README: all listed values are machine-learned estimates of what the stated method would give and should not be cited as calculations or measurements. Some random noise has been added.

The ML-DFT-HSE06 prediction for the association energy (positive = bound) for neutral defects of interstitial Cl next to interstitial Ta in diamond cubic Si (Fd-3m) is 0.4 eV.
Applied to Zn on Si's site next to interstitial Pd in zinc-blende SiGe (F-43m, an ordered alloy), ML-DFT-HSE06 gives the E_bind for neutral defects (> 0 is attractive) as about 1.5 eV.
In ML-DFT-HSE06, the pair binding energy (neutral defects, positive if bound) associated with a defect pair of Pd at a substitutional site and the Cl interstitial in Ge is 1.13 eV.
For the binding energy (positive if they attract) (between neutral defects) of the Oᵢ–Pd_{Si} complex in elemental silicon-I, ML-DFT-HSE06 yields about 0.29 eV.
For C on Ge's site next to Se on Si's site in zinc-blende SiGe (F-43m, an ordered alloy), the E$_{bind}$ (neutral defects, > 0 is attractive) at the ML-DFT-HSE06 level of theory is 0.8 eV.
